crystal  symmetry  functional  remark  result
AgMg(110) on top of TiO2-terminated BaTiO3(001)  -  ML-r2SCAN+rVV10 with HSE06 band edges  -  electron barrier -0.1 eV
Pt2GeO6  No. 33  ML-r2SCAN  -  predicted band gap 1.2 eV
Mg3(OH)2F4  No. 58  ML-r2SCAN  -  electron effective mass 0.5 electron masses
Pnma YF3(010) on Pnnm RuSb2(010)  -  ML-r2SCAN+rVV10  this method failed a lab check  work of separation 0.3 J/m²